InZr(PO4)2 (P21/c)
functional: ML-DFT (r2SCAN)
conduction-band effective mass: 7.0 m_e

LaTiRuO6 (P312)
functional: ML-DFT (r2SCAN)
conduction-band effective mass: 6.1 m_e

Na3NdSm3Br15 (C2/c)
functional: ML-r²SCAN+rVV10
conduction-band effective mass: 4.4 m_e

Hf₂₁Al₇BN₃₆ (P2₁2₁2₁)
functional: ML-DFT (r2SCAN)
conduction-band effective mass: 0.78 m_e

CoPO₃ (P-1)
functional: ML-r²SCAN+U
conduction-band effective mass: 26.6 m_e

Be₂GeO₄ (Pnma)
functional: ML-DFT (r2SCAN)
conduction-band effective mass: 0.50 m_e

Na2BaSbH (Cmcm)
functional: ML-DFT (r2SCAN)
conduction-band effective mass: 0.48 m_e

MgNi3V2O8(OH)2 (R-3m)
functional: ML-r²SCAN+U
conduction-band effective mass: 10.7 m_e

MgSc₂Te₄ (R-3m)
functional: ML-r²SCAN+rVV10
conduction-band effective mass: 0.74 m_e

Cs₂₁K₇NbIn₃B₇As₁₉ (C2/c)
functional: ML-r²SCAN+rVV10
conduction-band effective mass: 1.86 m_e

NaLaScTaO₆ (Pc)
functional: ML-DFT (r2SCAN)
conduction-band effective mass: 1.44 m_e

Ca₂₀Mg₂Si₇AgO₃₈ (P2₁3)
functional: ML-HSE06 with spin-orbit coupling where it matters, over all directions
conduction-band effective mass: 6.3 m_e

RbLi2VS4 (Ama2)
functional: ML-r²SCAN+rVV10
conduction-band effective mass: 3.3 m_e

BiSc₃O₆ (P4/mbm)
functional: ML-r²SCAN+rVV10
conduction-band effective mass: 0.82 m_e

CsRbHf₄P₆O₂₄ (C222₁)
functional: ML-DFT (r2SCAN)
conduction-band effective mass: 5.0 m_e

BaSrBi₂S₄F₂ (P2₁)
functional: ML-r²SCAN+rVV10
conduction-band effective mass: 0.34 m_e

CdTiO3 (Cmc21)
functional: ML-DFT (r2SCAN)
conduction-band effective mass: 1.47 m_e

BaSeRuO6 (P312)
functional: ML-DFT (r2SCAN)
conduction-band effective mass: 7.3 m_e

P₅H₁₀PrNiO₈ (P2₁)
functional: ML-r²SCAN+rVV10
conduction-band effective mass: 16.1 m_e

MgMn2As2 (P-3m1)
functional: ML-r²SCAN+rVV10
conduction-band effective mass: 0.85 m_e

Ge₂S (Cmcm)
functional: ML-hybrid DFT (HSE06)
conduction-band effective mass: 0.212 m_e

Sc₂GeO₅ (Pnma)
functional: ML-DFT (r2SCAN)
conduction-band effective mass: 1.31 m_e

Ba₂SrBi₂ (Ibam)
functional: ML-r²SCAN+rVV10
conduction-band effective mass: 0.250 m_e

Mn₂Ni₄P₆S₁₄O₇ (P6₃mc)
functional: ML-r²SCAN+U
conduction-band effective mass: 13.4 m_e

Sr₃NCl₃ (P2₁/m)
functional: ML-r²SCAN+rVV10
conduction-band effective mass: 0.60 m_e

Li2Zr(PO4)2 (P-3)
functional: ML-DFT (r2SCAN)
conduction-band effective mass: 4.3 m_e

Cs₂LiCr(CN)₆ (P2₁/c)
functional: ML-DFT (r2SCAN)
conduction-band effective mass: 7.4 m_e

Ca₂AgO₂Cl (Imm2)
functional: ML-DFT (r2SCAN)
conduction-band effective mass: 0.55 m_e

TaCu₂Ge₂AuSe₆ (Pca2₁)
functional: ML-r²SCAN+rVV10
conduction-band effective mass: 0.60 m_e

RbTlCa₂F₆ (Fm-3m)
functional: ML-DFT (r2SCAN)
conduction-band effective mass: 0.96 m_e

Ni₂In₂O₇ (Fd-3m)
functional: ML-r²SCAN+U
conduction-band effective mass: 0.95 m_e

V₂O(PO₄)₂ (Cm)
functional: ML-r²SCAN+U
conduction-band effective mass: 5.8 m_e